Machine-learning estimates, not calculations

ML-HSE06 run on wurtzite GaN (space group P63mc), Cd on Ga's site next to Hf on Ga's site finished: binding energy (positive if they attract) (Cd_Ga(0) + Hf_Ga(+1) → Cd_Ga–Hf_Ga(+1)) = 0.17 eV
ML-HSE06 run on beta-SiC, Na interstitial defect paired with a N interstitial defect finished: binding energy (positive if they attract) (N_i(0) + Na_i(+1) → N_i–Na_i(+1)) = 0.63 eV
surrogate HSE06 run on monoclinic HfO2 (space group P21/c), Ba on Hf's site next to Te on O's site finished: binding energy (positive if they attract) (Ba_Hf(-2) + Te_O(+2) → Ba_Hf–Te_O(0)) = 2.39 eV